Properties predicted by machine learning for real and hypothetical materials (not calculations):

According to ML-r2SCAN on a learned potential's paths, C migration by the vacancy mechanism in TaC [Fm-3m] (path: the easiest) has a migration barrier of 3.81 eV.
At the ML-r2SCAN on a learned potential's paths level, interstitial gold diffusion in intermetallic La2PdAu10 [#139] (path: the easiest) shows a migration barrier of 0.32 eV.